Surrogate-model predictions

Within estimated r2SCAN+rVV10, orthorhombic ZrSi (001) on a monoclinic Pd₅B₂ (100) substrate is found to have an interfacial work of separation of 3.5 J m-2. cubic GaSb (110) on an orthorhombic InOF (101) substrate was studied in estimated r2SCAN+rVV10, where its interfacial work of separation equals 0.72 J m-2. Within estimated r2SCAN+rVV10, orthorhombic BaMgF₄ (010) on a cubic KF (100) substrate is found to have an interfacial work of separation of 0.35 J m-2. Within estimated r2SCAN+rVV10, cubic Pd (110) on a cubic YPtSb (110) substrate (remark: this method failed a lab check: work of separation) is found to have an interfacial work of separation of 3.26 J m-2. cubic TmIn₃ (100) on a cubic AlSb (110) substrate was studied in estimated r2SCAN+rVV10 (remark: this method failed a lab check: work of separation), where its interfacial work of separation equals 1.25 J m-2. cubic HfPdSn (110) on a cubic Bi₂Sn₂O₇ (110) substrate was studied in estimated r2SCAN+rVV10, where its interfacial work of separation equals 1.71 J m-2. Within estimated r2SCAN+rVV10, tetragonal YSi₂ (001) on a cubic Ti₂C (100) substrate is found to have an interfacial work of separation of 2.94 J m-2. hexagonal Lu (101̄0) on a rhombohedral KLaO₂ (101̄4) substrate was studied in estimated r2SCAN+rVV10 (remark: this method failed a lab check: work of separation), where its interfacial work of separation equals 1.05 J m-2. Within estimated r2SCAN+rVV10, Zr(0001) on Ta2O5(100) (B-type pentoxide structure) (remark: this method failed a lab check: a work of adhesion's change between two substrates) is found to have an interfacial work of separation of 3.08 J m-2. Within estimated r2SCAN+rVV10, hexagonal LaBr₃ (101̄0) on a cubic CdTe (111)B substrate is found to have an interfacial work of separation of 0.26 J m-2. Within estimated r2SCAN+rVV10, tetragonal Hf₃Te₂ (001) on a hexagonal InN (101̄0) substrate (remark: this method failed a lab check: work of separation) is found to have an interfacial work of separation of 0.59 J m-2. Within estimated r2SCAN+rVV10, P63/mmc Tl(10-10) on Im-3m Na(110) is found to have an interfacial work of separation of 0.8 J m-2. Within estimated r2SCAN+rVV10, orthorhombic NiB (010) on an InSe (0001) (P6̄m2) substrate (remark: this method failed a lab check: work of separation) is found to have an interfacial work of separation of 0.43 J m-2. tetragonal FePt (001) on an orthorhombic LaInO₃ (110) substrate was studied in estimated r2SCAN+rVV10 (remark: this method failed a lab check: work of separation), where its interfacial work of separation equals 1.99 J m-2. tetragonal MnAl (001) on a cubic ZnGa₂O₄ (100) substrate was studied in estimated r2SCAN+rVV10 (remark: this method failed a lab check: work of separation), where its interfacial work of separation equals 3.26 J m-2. P4/mbm Hf3Si2(100) on Fm-3m HfO2(110) was studied in estimated r2SCAN+rVV10 (remark: this method failed a lab check: work of separation), where its interfacial work of separation equals 2.13 J m-2. cubic DyH₂ (110) on a cubic VIr₃ (111) substrate was studied in estimated r2SCAN+rVV10, where its interfacial work of separation equals 2.88 J m-2. tetragonal Rb₂CaH₄ (001) on a cubic KBr (100) substrate was studied in estimated r2SCAN+rVV10, where its interfacial work of separation equals 0.31 J m-2. cubic LaBi (100) on a trigonal SnSe₂ (0001) substrate was studied in estimated r2SCAN+rVV10 (remark: this method failed a lab check: work of separation), where its interfacial work of separation equals 0.87 J m-2. orthorhombic PdP₂O₆ (010) on an orthorhombic LaAsTe (101) substrate was studied in estimated r2SCAN+rVV10, where its interfacial work of separation equals 1.02 J m-2. Within estimated r2SCAN+rVV10, P21/c Bi2O3(10-1) on Fdd2 Au2O3(110) is found to have an interfacial work of separation of 1.31 J m-2. the Ag (111)–LaScO₃ (100) interface was studied in estimated r2SCAN+rVV10 (remark: this method failed a lab check: a work of adhesion's change between two substrates), where its interfacial work of separation equals 0.84 J m-2. tetragonal Mn₂Au (001) on an orthorhombic Ti₆Ge₅ (110) substrate was studied in estimated r2SCAN+rVV10, where its interfacial work of separation equals 3.26 J m-2. orthorhombic Ag₃Sn (100) on a cubic NdCd (110) substrate was studied in estimated r2SCAN+rVV10, where its interfacial work of separation equals 1.92 J m-2.